Estimated by a model fitted to DFT

At the ML-r2SCAN+rVV10 level, chalcopyrite CuAlTe2(110) with a cubic CsAu(110) overlayer shows a work of separation of 0.73 J/m².
According to ML-r2SCAN+rVV10, Pm-3m Pd3Sn(111) on Fddd RuGa2(010) (remark: this method failed a lab check: work of separation) has a work of separation of 3 J/m².
At the ML-r2SCAN+rVV10 level, the interface between La(111) and MoO2(010) (remark: this method has passed no lab check, and failed one on pairs that react) shows a work of separation of 3.21 J/m².
According to ML-r2SCAN+rVV10, hexagonal ZnO(0001)A with a hexagonal C(0001) overlayer (remark: this method failed a lab check: work of separation) has a work of separation of 0.43 J/m².
At the ML-r2SCAN+rVV10 level, trigonal Ge2Sb2Te5(0001) with a cubic SrO(100) overlayer shows a work of separation of 0.37 J/m².
At the ML-r2SCAN+rVV10 level, P4/mbm Hf3Si2(100) on P63/mmc Os(10-11) shows a work of separation of 5.19 J/m².
According to ML-r2SCAN+rVV10, pyrite-type CuS2(100) with a monoclinic Ni3Sn4(001) overlayer has a work of separation of 1.23 J/m².
According to ML-r2SCAN+rVV10, TaN(10-10) (P-62m) with a C15 YNi2(111) overlayer has a work of separation of 4.29 J/m².
According to ML-r2SCAN+rVV10, P6/mmm YGa2(10-11) on P-3m1 Ag2F(01-11) has a work of separation of 2.05 J/m².
According to ML-r2SCAN+rVV10, Pm-3n V3Sn(100) on P-62m Pt2Ge(10-11) has a work of separation of 4.03 J/m².
At the ML-r2SCAN+rVV10 level, tetragonal Cu2ZnSiTe4(001) with a monoclinic Ni3Sn4(001) overlayer (remark: this method failed a lab check: work of separation) shows a work of separation of 0.98 J/m².
According to ML-r2SCAN+rVV10, Im-3m W(111) on I4/mmm OsAl2(001) (remark: this method failed a lab check: work of separation) has a work of separation of 3.95 J/m².